1. BaCe2CoS5 (I4/mcm): ML-r²SCAN electronic permittivity 7.56
2. CsLi3Y2S5 (Cmcm, no. 63): ML-r2SCANh electronic permittivity 4.36
3. Ca4O3F2 (C2/m, no. 12): ML-r2SCAN+U and HSE06 electronic permittivity 2.76
4. BaCo2V2O8 (I41cd): ML-r2SCAN+U and HSE06 electronic permittivity 4.14
5. ScOCl (Pmmn, no. 59): ML-HSE electronic permittivity 3.27
6. Mg3In2WO9 (Immm, no. 71): ML-HSE electronic permittivity 3.90
7. Cs3Nb2S11 (P2_1/c, no. 14): ML-HSE electronic permittivity 4.34
8. LiPtRhO4 (P4_122, no. 91): ML-r²SCAN electronic permittivity 6.27
9. LiScNiPb (F-43m): ML-r²SCAN electronic permittivity 24.1
10. BaBi6V4O20 (Pm, no. 6): ML-r²SCAN electronic permittivity 4.89
11. H7C10BrN4 (Cc, no. 9): ML-HSE electronic permittivity 3.00
12. Cd2Al2O5 (Cc, no. 9): ML-r²SCAN electronic permittivity 3.61
13. CrGe2F6 (C2/c): ML-r2SCAN+U+rVV10 and HSE06 electronic permittivity 2.53
14. CuGa5Te8 (P-42m): ML-r²SCAN electronic permittivity 10.5
15. In2Ga3O6N (Imm2, no. 44): ML-r2SCANh electronic permittivity 4.01
16. K2Ce(AsO4)2 (I4_1/amd, no. 141): ML-HSE electronic permittivity 3.08